Properties predicted by machine learning for materials that may not exist:

Q: What does ML-r2SCAN+rVV10 with HSE06 band edges give for ScTaO4 (11-1) on a SnO2 (100) substrate?
A: The VBO (ScTaO4 relative to SnO2) is 0.17 eV.

Task: estimate the ML-r2SCAN+rVV10 with HSE06 band edges result for LaSF (001) on a Cu2WS4 (001) substrate.
Answer: VBO (LaSF relative to Cu2WS4) -0.31 eV

Q: What does ML-r2SCAN+rVV10 with HSE06 band edges give for MgBr2 (0001) on an YAlO3 (001) substrate?
A: The VBO (MgBr2 relative to YAlO3) is -0.87 eV.

Task: estimate the ML-r2SCAN+rVV10 with HSE06 band edges result for HfSe2 (0001) on an OsSb2 (110) substrate.
Answer: VBO (HfSe2 relative to OsSb2) -0.12 eV

Q: What does ML-r2SCAN+rVV10 with HSE06 band edges give for KPrTe2 (0001) on a ferroelectric orthorhombic HfO2 (110) substrate (remark: 4f levels left out)?
A: The VBO (KPrTe2 relative to HfO2) is 3.52 eV.

Q: What does ML-r2SCAN+rVV10 with HSE06 band edges give for Fm-3m Ar(100) on P63mc CuI(10-10)?
A: The VBO (Ar relative to CuI) is -5.43 eV.

Task: estimate the ML-r2SCAN+rVV10 with HSE06 band edges result for Ge (110) on a SrGd2O4 (001) substrate, lattice match 2 (remark: 4f levels left out).
Answer: VBO (Ge relative to SrGd2O4) 3.24 eV

Task: estimate the ML-r2SCAN+rVV10 with HSE06 band edges result for Fm-3m K2O(111) on R-3m Sb2Te2Se(0001).
Answer: VBO (K2O relative to Sb2Te2Se) -0.09 eV

Q: What does ML-r2SCAN+rVV10 with HSE06 band edges give for R-3m B6As(10-11) on Pnma GeSe(001)?
A: The VBO (B6As relative to GeSe) is -1.20 eV.

Q: What does ML-r2SCAN+rVV10 with HSE06 band edges give for P4mm PbTiO3(210) on Pnma CaSc2O4(001)?
A: The VBO (PbTiO3 relative to CaSc2O4) is 1.04 eV.

Q: What does ML-r2SCAN+rVV10 with HSE06 band edges give for P63/mmc CuScO2(11-20) on P4/nmm BaHfN2(001)?
A: The VBO (CuScO2 relative to BaHfN2) is -0.53 eV.

Q: What does ML-r2SCAN+rVV10 with HSE06 band edges give for YF3 (010) on a ZnCN2 (110) substrate?
A: The VBO (YF3 relative to ZnCN2) is -3.72 eV.

Q: What does ML-r2SCAN+rVV10 with HSE06 band edges give for P-3m1 SnS2(0001) on R-3m Sr2NI(0001)?
A: The VBO (SnS2 relative to Sr2NI) is -0.96 eV.

Task: estimate the ML-r2SCAN+rVV10 with HSE06 band edges result for TaON (100) on a 4H SiC (11-20) substrate.
Answer: VBO (TaON relative to SiC) -0.99 eV

Task: estimate the ML-r2SCAN+rVV10 with HSE06 band edges result for Fm-3m RbF(100) on Fm-3m KBr(100).
Answer: VBO (RbF relative to KBr) -1.66 eV

Q: What does ML-r2SCAN+rVV10 with HSE06 band edges give for SnSe (100) (Pnma) on a Ba3P4 (100) substrate?
A: The VBO (SnSe relative to Ba3P4) is -0.04 eV.

Q: What does ML-r2SCAN+rVV10 with HSE06 band edges give for TiS3 (001) on a cubic C (111) substrate, lattice match 3?
A: The VBO (TiS3 relative to C) is 1.14 eV.

Q: What does ML-r2SCAN+rVV10 with HSE06 band edges give for SrMg2Sb2 (0001) on a HfSe2 (0001) substrate?
A: The VBO (SrMg2Sb2 relative to HfSe2) is 0.91 eV.

Task: estimate the ML-r2SCAN+rVV10 with HSE06 band edges result for Fm-3m KBr(100) on R-3m NaScO2(10-14).
Answer: VBO (KBr relative to NaScO2) -0.78 eV

Q: What does ML-r2SCAN+rVV10 with HSE06 band edges give for P42/ncm AuI(001) on Pnma CaSnO3(010)?
A: The VBO (AuI relative to CaSnO3) is 1.61 eV.

Task: estimate the ML-r2SCAN+rVV10 with HSE06 band edges result for OsP2 (001) on an AlP (110) substrate.
Answer: VBO (OsP2 relative to AlP) 0.64 eV

Q: What does ML-r2SCAN+rVV10 with HSE06 band edges give for 4H SiC(10-10) on I-42m Cu2CdSiTe4(001)?
A: The VBO (SiC relative to Cu2CdSiTe4) is -1.14 eV.

Q: What does ML-r2SCAN+rVV10 with HSE06 band edges give for Li2Se (111) on a GeSb2Te4 (0001) substrate?
A: The VBO (Li2Se relative to GeSb2Te4) is -0.45 eV.

Task: estimate the ML-r2SCAN+rVV10 with HSE06 band edges result for PbTe (110) on a ZnTe (110) substrate.
Answer: VBO (PbTe relative to ZnTe) 0.09 eV

Task: estimate the ML-r2SCAN+rVV10 with HSE06 band edges result for Er2O2Se (01-11) on a RbErS2 (10-11) substrate (remark: 4f levels left out).
Answer: VBO (Er2O2Se relative to RbErS2) 0.71 eV

Q: What does ML-r2SCAN+rVV10 with HSE06 band edges give for CrGeTe3 (0001) on a Ba3Nb2O8 (01-12) substrate, lattice match 2?
A: The VBO (CrGeTe3 relative to Ba3Nb2O8) is 1.80 eV.

Q: What does ML-r2SCAN+rVV10 with HSE06 band edges give for ScAuSn (110) on a CaO (100) substrate?
A: The VBO (ScAuSn relative to CaO) is 3.52 eV.

Q: What does ML-r2SCAN+rVV10 with HSE06 band edges give for Cs2P3 (111) on an InSe (0001) (P-6m2) substrate?
A: The VBO (Cs2P3 relative to InSe) is 1.27 eV.

Q: What does ML-r2SCAN+rVV10 with HSE06 band edges give for CaHBr (001) on a La2Zr2O7 (110) substrate?
A: The VBO (CaHBr relative to La2Zr2O7) is -0.67 eV.

Q: What does ML-r2SCAN+rVV10 with HSE06 band edges give for F-43m AlP(110) on R-3m RbDyO2(10-14), fit 4 (remark: 4f levels left out)?
A: The VBO (AlP relative to RbDyO2) is 1.62 eV.

Task: estimate the ML-r2SCAN+rVV10 with HSE06 band edges result for CuInTe2 (110) on a LaBr3 (10-10) substrate.
Answer: VBO (CuInTe2 relative to LaBr3) 2.69 eV

Q: What does ML-r2SCAN+rVV10 with HSE06 band edges give for F-43m TiCoSb(110) on P63/mmc InGaO3(10-12)?
A: The VBO (TiCoSb relative to InGaO3) is 2.85 eV.